Estimated by a model fitted to DFT

1. Pna21 BiInO3(100) on R-3m NaErS2(10-14): surrogate r²SCAN+rVV10 ideal work of separation (W_sep) 0.97 J/m^2
2. KMgH3(110) deposited on CeO2(110): surrogate r²SCAN+rVV10 ideal work of separation (W_sep) 1 J/m^2
3. V3S(100) deposited on TiS3(10-1): surrogate r²SCAN+rVV10 (remark: this method failed a lab check: work of separation) ideal work of separation (W_sep) 2.8 J/m^2
4. CuAu(110) deposited on TiRe(110): surrogate r²SCAN+rVV10 ideal work of separation (W_sep) 4.26 J/m^2
5. PaAs2(001) deposited on YAg(110): surrogate r²SCAN+rVV10 ideal work of separation (W_sep) 1.81 J/m^2
6. YF3(101) deposited on CaGeN2(110): surrogate r²SCAN+rVV10 ideal work of separation (W_sep) 0.92 J/m^2
7. I4/m Hf5Te4(110) on C2/m NbTe2(10-1): surrogate r²SCAN+rVV10 ideal work of separation (W_sep) 0.81 J/m^2
8. cubic CdS(100) deposited on CsPbCl3(100): surrogate r²SCAN+rVV10 ideal work of separation (W_sep) 0.73 J/m^2
9. Pt(110) deposited on ZrGeTe4(010): surrogate r²SCAN+rVV10 (remark: this method failed a lab check: work of separation) ideal work of separation (W_sep) 1.98 J/m^2
10. A15 W(110) deposited on Si2CN4(100): surrogate r²SCAN+rVV10 (remark: this method failed a lab check: work of separation) ideal work of separation (W_sep) 2.54 J/m^2
11. FeCo(110) deposited on La2Zr2O7(110): surrogate r²SCAN+rVV10 (remark: this method failed a lab check: work of separation) ideal work of separation (W_sep) 0.9 J/m^2
12. V(110) on OsB2(110) (ruthenium diboride structure): surrogate r²SCAN+rVV10 (remark: this method has passed no lab check, and failed one on pairs that react) separation work 5.41 J/m^2